Estimated by a model fitted to DFT

- β-Si$_3$N$_4$, Te$_\text{N}$-Zr$_\text{Si}$: ML-HSE06 E$_b$ (isolated defects minus complex) for Fermi energy at mid-gap 0.39 eV
- monoclinic ZrO$_2$ in P2$_1$/c, monoclinic, F$_\text{O}$-C$_\text{i}$: ML-predicted HSE06 E$_b$ (isolated defects minus complex) for neutral pair from neutral constituents 1.93 eV
- fluorite CeO$_2$, B$_\text{Ce}$-Lu$_\text{Ce}$: ML-predicted HSE06 E$_b$ (isolated defects minus complex) for (B$_\text{Ce}$–Lu$_\text{Ce}$) (q = 0) from B$_\text{Ce}$ (q = +1) + Lu$_\text{Ce}$ (q = -1) 0.78 eV
- m-HfO$_2$, Na$_\text{Hf}$-Si$_\text{Hf}$: ML-HSE06 E$_b$ (isolated defects minus complex) for Fermi level at the host's own trapped hole's level 0.85 eV
- bixbyite In$_2$O$_3$ in Ia-3, cubic, Fe$_\text{In}$-Co$_\text{i}$: surrogate HSE06 E$_b$ (isolated defects minus complex) for neutral pair from neutral constituents 1.01 eV
- α-quartz SiO$_2$, C$_\text{O}$-Nb$_\text{Si}$: surrogate HSE06 E$_b$ (isolated defects minus complex) for (C$_\text{O}$–Nb$_\text{Si}$) (q = +3) from C$_\text{O}$ (q = +2) + Nb$_\text{Si}$ (q = +1) -0.77 eV
- zinc-blende AlAs in F-43m, P on As's site next to interstitial H: ML-HSE06 E$_b$ (isolated defects minus complex) for Fermi energy at mid-gap 0.36 eV
- molybdenite (MoS$_2$) in P6$_3$/mmc, hexagonal, H$_\text{i}$-N$_\text{i}$: ML-HSE06 E$_b$ (isolated defects minus complex) for neutral pair from neutral constituents 2.32 eV
- rhombohedral LaAlO$_3$, C$_\text{O}$-In$_\text{La}$: ML-predicted HSE06 E$_b$ (isolated defects minus complex) for neutral pair from neutral constituents 0.65 eV
- wurtzite GaN in P63mc, F on N's site next to I on N's site: ML-estimated HSE06 E$_b$ (isolated defects minus complex) for neutral pair from neutral constituents 1.07 eV
- 4H-SiC in P63mc, Bi on Si's site next to a vacancy of Si: surrogate HSE06 E$_b$ (isolated defects minus complex) for (Bi$_\text{Si}$–V$_\text{Si}$) (q = -3) from Bi$_\text{Si}$ (q = -1) + V$_\text{Si}$ (q = -2) 1.59 eV
- theta-Al$_2$O$_3$, B$_\text{Al}$-N$_\text{O}$: ML-predicted HSE06 E$_b$ (isolated defects minus complex) for (B$_\text{Al}$–N$_\text{O}$) (q = +1) from B$_\text{Al}$ (q = 0) + N$_\text{O}$ (q = +1) 0.86 eV
- wurtzite AlN in P6$_3$mc, hexagonal, S$_\text{N}$-Ni$_\text{i}$: ML-HSE06 E$_b$ (isolated defects minus complex) for (S$_\text{N}$–Ni$_\text{i}$) (q = 0) from S$_\text{N}$ (q = 0) + Ni$_\text{i}$ (q = 0) 0.66 eV
- InGaZnO$_4$ in P2/m, monoclinic, Be$_\text{Ga}$-Sn$_\text{Zn}$, alloy with ordered site occupancy: estimated HSE06 E$_b$ (isolated defects minus complex) for (Be$_\text{Ga}$–Sn$_\text{Zn}$) (q = +1) from Be$_\text{Ga}$ (q = -1) + Sn$_\text{Zn}$ (q = +2) 0.88 eV
- ordered Hf$_{0.5}$Zr$_{0.5}$O$_2$ in Pc, monoclinic, Ta$_\text{Hf}$-Zr$_\text{O}$, alloy with ordered site occupancy: ML-predicted HSE06 E$_b$ (isolated defects minus complex) for (Ta$_\text{Hf}$–Zr$_\text{O}$) (q = -3) from Ta$_\text{Hf}$ (q = -1) + Zr$_\text{O}$ (q = -2) 1.89 eV
- diamond-cubic Ge in Fd-3m, cubic, Ga$_\text{Ge}$-I$_\text{Ge}$: ML-estimated HSE06 E$_b$ (isolated defects minus complex) for neutral pair from neutral constituents 1.58 eV
- rutile SnO2 in P42/mnm, C on O's site next to interstitial N: surrogate HSE06 E$_b$ (isolated defects minus complex) for Fermi energy at the conduction band edge 1.95 eV
- rocksalt MgO, C$_\text{O}$-K$_\text{Mg}$: ML-estimated HSE06 E$_b$ (isolated defects minus complex) for (C$_\text{O}$–K$_\text{Mg}$) (q = +5) from C$_\text{O}$ (q = +6) + K$_\text{Mg}$ (q = -1) 4.56 eV
- α-quartz GeO$_2$ in P3$_1$21, trigonal, Ga$_\text{Ge}$-Li$_\text{Ge}$: ML-predicted HSE06 E$_b$ (isolated defects minus complex) for (Ga$_\text{Ge}$–Li$_\text{Ge}$) (q = -2) from Ga$_\text{Ge}$ (q = -1) + Li$_\text{Ge}$ (q = -1) 0.08 eV
- zinc-blende CdTe in F-43m, B on Cd's site next to Te on Cd's site: estimated HSE06 E$_b$ (isolated defects minus complex) for neutral pair from neutral constituents 0.16 eV
- diamond cubic Si, Fe$_\text{i}$-O$_\text{i}$: ML-HSE06 E$_b$ (isolated defects minus complex) for (Fe$_\text{i}$–O$_\text{i}$) (q = 0) from Fe$_\text{i}$ (q = 0) + O$_\text{i}$ (q = 0) 0.43 eV
- h-BN, nitrogen-on-boron antisite neighboring interstitial vanadium: estimated HSE06 E$_b$ (isolated defects minus complex) for neutral pair from neutral constituents 3.67 eV
- zincblende InP in F-43m, cubic, Ga$_\text{P}$-Li$_\text{In}$: estimated HSE06 E$_b$ (isolated defects minus complex) for (Ga$_\text{P}$–Li$_\text{In}$) (q = -1) from Ga$_\text{P}$ (q = +1) + Li$_\text{In}$ (q = -2) 1.33 eV
- C in Fd-3m, Al on C's site next to Bi on C's site: surrogate HSE06 E$_b$ (isolated defects minus complex) for (Al$_\text{C}$–Bi$_\text{C}$) (q = 0) from Al$_\text{C}$ (q = -1) + Bi$_\text{C}$ (q = +1) 1.02 eV
- sinoite (Si$_2$N$_2$O), Sb$_\text{Si}$-F$_\text{i}$: estimated HSE06 E$_b$ (isolated defects minus complex) for (Sb$_\text{Si}$–F$_\text{i}$) (q = -2) from Sb$_\text{Si}$ (q = -1) + F$_\text{i}$ (q = -1) 0.28 eV
- cubic GaAs, B$_\text{Ga}$-N$_\text{i}$: estimated HSE06 E$_b$ (isolated defects minus complex) for Fermi energy at the conduction band edge 0.72 eV
- wurtzite ZnO in P63mc, Mo on Zn's site next to interstitial Cr: ML-estimated HSE06 E$_b$ (isolated defects minus complex) for (Mo$_\text{Zn}$–Cr$_\text{i}$) (q = +2) from Mo$_\text{Zn}$ (q = +1) + Cr$_\text{i}$ (q = +1) 0.23 eV
- cubic Y$_2$O$_3$ in Ia-3, cubic, Zn$_\text{Y}$-Y$_\text{i}$: estimated HSE06 E$_b$ (isolated defects minus complex) for (Zn$_\text{Y}$–Y$_\text{i}$) (q = +2) from Zn$_\text{Y}$ (q = -1) + Y$_\text{i}$ (q = +3) 2.14 eV
- 3C-GaP, Br$_\text{P}$-P$_\text{i}$: ML-predicted HSE06 E$_b$ (isolated defects minus complex) for Fermi energy at mid-gap 1.24 eV
- wurtzite BeO in P6$_3$mc, hexagonal, V$_\text{Be}$-Fe$_\text{i}$: ML-predicted HSE06 E$_b$ (isolated defects minus complex) for Fermi energy at the conduction band edge -0.84 eV
- zircon-type HfSiO$_4$, Mg$_\text{Si}$-Ni$_\text{i}$: ML-HSE06 E$_b$ (isolated defects minus complex) for neutral pair from neutral constituents 5.7 eV